# Output of a DFT surrogate for known or invented materials (not calculations)

With ML-r2SCAN, we obtain for trigonal Pd3 Sc1 Y2(20-21) surface (space group P-3m1, trigonal) a γ_surf of 1.23 J m⁻².
Calculations on cubic Fe1 Ni3 Rh6(211) surface (space group Fm-3m, cubic) with ML-r2SCAN yield a γ_surf of 2.41 J m⁻².
Calculations on the (010) surface of In4GaN5 (space group Pna21) with ML-r²SCAN+rVV10 yield a γ_surf of 1.73 J m⁻².
With ML-r²SCAN+rVV10, we obtain for triclinic Al2 Fe3 Fr1 S7(001) surface (space group P-1, triclinic) a γ_surf of 0.20 J m⁻².
Calculations on monoclinic C6H4ClIO2S(011) surface (space group P21/c, monoclinic) with ML-r²SCAN+rVV10 yield a γ_surf of 0.13 J m⁻².
With ML-r2SCAN, we obtain for triclinic Cd3 Hf2 Pd6 Zr3(100) surface (space group P-1, triclinic) a γ_surf of 1.46 J m⁻².
Calculations on ThMn12-type titanium beryllide(112) surface with ML-r2SCAN yield a γ_surf of 2.51 J m⁻².
With ML-r2SCAN, we obtain for the (11-20) surface of KBrF6 (space group R-3) a γ_surf of 0.11 J m⁻².
Calculations on the (11-26) surface of CdIn4P4S (space group R3m) with ML-r2SCAN yield a γ_surf of 0.83 J m⁻².
Calculations on the (100) surface of CsCl2 (space group I4/mmm) with ML-r²SCAN+rVV10 yield a γ_surf of 0.21 J m⁻².
Calculations on the (011) surface of CsK2Ga2 (space group Pmna) with ML-r²SCAN+rVV10 yield a γ_surf of 0.23 J m⁻².
With ML-r2SCAN, we obtain for cubic Ge1 Na2 O12 W3(210) surface (space group P4332, cubic) a γ_surf of 0.89 J m⁻².
With ML-r²SCAN+rVV10, we obtain for tetragonal Cl2 I2 Rb2 Sn1(101) surface (space group I4/mmm, tetragonal) a γ_surf of 0.19 J m⁻².
Calculations on hexagonal Si3 Zr5(11-22) surface (space group P63/mcm, hexagonal) with ML-r²SCAN+rVV10 yield a γ_surf of 2.17 J m⁻².
With ML-r2SCAN, we obtain for monoclinic Fe1 Ga6 In2 La2(40-1) surface (space group C2/m, monoclinic) a γ_surf of 0.84 J m⁻².
With ML-r²SCAN+rVV10, we obtain for rhombohedral Ce3 Li1 Na4 Se8(02-21) surface (space group R-3m, rhombohedral) a γ_surf of 0.53 J m⁻².
Calculations on tetragonal Ba2 O10 Rb1 Ta3(001) surface (space group P4/mmm, tetragonal) with ML-r²SCAN+rVV10 yield a γ_surf of 0.39 J m⁻².
With ML-r2SCAN, we obtain for tetragonal O10 Pt1 Si4 Sr1(001) surface (space group P4/ncc, tetragonal) a γ_surf of 0.83 J m⁻².
With ML-r²SCAN+rVV10, we obtain for monoclinic S5 Se2 Y5(10-1) surface (space group C2/m, monoclinic) a γ_surf of 0.79 J m⁻².
Calculations on the (301) surface of Mg2ZnCu5B2 (space group P4/mbm) with ML-r2SCAN yield a γ_surf of 1.50 J m⁻².
With ML-r2SCAN, we obtain for tetragonal Hf3 Ir2 Zn1(211) surface (space group P4/mmm, tetragonal) a γ_surf of 1.88 J m⁻².
Calculations on the (13-1) surface of NiMnSi2O6 (space group C2/c) with ML-r2SCAN yield a γ_surf of 1.09 J m⁻².
With ML-r2SCAN, we obtain for the (221) facet of tetragonal PbO2 (lead dioxide) (space group P42/mnm, tetragonal) a γ_surf of 0.99 J m⁻².
With ML-r2SCAN, we obtain for rhombohedral Li5 O8 Rh3(01-12) surface (space group R-3m, rhombohedral) a γ_surf of 1.14 J m⁻².